Compound; Symmetry; System; Functional; Remark; Result
triclinic Ge16H16GaN4O8; P-1, no. 2; -; ML-r2SCAN+rVV10; -; hole mass 4 m_e
monoclinic Sr4La2P3Au9; Pm, no. 6; -; ML-GGA-PBEsol; -; resistivity at 300 K 55 μΩ cm
a-Si27.6Sc5.9La1O65.5; -; -; an ML model of a learned potential; -; density 2.5 g/cm³
amorphous Al21As64Te15; -; -; ML-r²SCAN; a learned potential made the glass; static dielectric constant 16
monoclinic ThBeAs2; P21/c, no. 14; neutral As vacancy, As-rich; ML-r²SCAN; -; defect formation energy 2.8 eV
a-Al16.7In11.4Sn9.9O62; -; -; ML-r²SCAN; a learned potential made the glass; static dielectric constant 13
Rb3MnF5; I4/mcm; -; ML-r2SCAN+U and HSE06; -; static permittivity 8
Zn16In2W2C3; P63/m; -; ML-r²SCAN; -; energy of formation 0.1 eV per atom
a-AlBSiOxNy (Al:B:Si = 39:31:30, O:N = 76:24); -; -; ML-r²SCAN; a learned potential made the glass; static dielectric constant 6.2
monoclinic AlMg3N3; P21/c, no. 14; (001) face, from the bulk band edges; ML-HSE; -; ionization potential 4.6 eV
triclinic W2Ru2O9; P-1, no. 2; (1-10) face, from the bulk band edges; ML-HSE; -; ionization potential 6.5 eV
cubic titanium; Im-3m, no. 229; dilute solid solution of cobalt; ML-r²SCAN; -; heat of solution from its element 0.1 eV